A machine-learned model estimated all of the following values to approximate the stated functional; they are not calculations or measurements. Some random noise has been added.

According to ML-HSE06, the total binding energy (neutral cluster relative to all its separate neutral parts, positive if bound) for the vacancy-dopant cluster BiGa2V in Si equals 4.9 eV.
Checked the ML-HSE06 interstitial detachment energy (cost of moving the added interstitial far from the cluster, all species neutral) for the defect in Ge made by adding one nickel atom in an interstitial position to a vacant site bordered by two Be in substitutional positions and got about 2.1 eV.
With exchange and correlation described by ML-HSE06, the binding energy E_b (isolated defects minus complex) for neutral defects for the (Mn_Si + Cᵢ) complex in elemental silicon-I is about 2.1 eV.
The ML-HSE06 functional places the binding energy (> 0 is attractive) for neutral pair from neutral constituents for an interstitial niobium atom next to a tantalum atom occupying a germanium lattice site in zinc-blende Si0.5Ge0.5 (ordered alloy) at 1.7 eV.
At the ML-HSE06 level, the E_b for neutral pair from neutral constituents (energy released on pairing) for the La_{Si}-La_{Si} complex in Si is 1.9 eV.
Using ML-HSE06, we find that the incremental binding energy (separate cluster and interstitial minus the combined complex, all neutral) for an interstitial palladium atom attached to a vacancy decorated with one Zn on adjacent substitutional sites in diamond-cubic Ge is 3.04 eV.
Note that the ML-HSE06 binding energy (positive if they attract) (between neutral defects) for the antimony–iron complex (Sb_Ge–Feᵢ) in zinc-blende Si₀.₅Ge₀.₅ (modeled as an ordered alloy) is 0.5 eV.
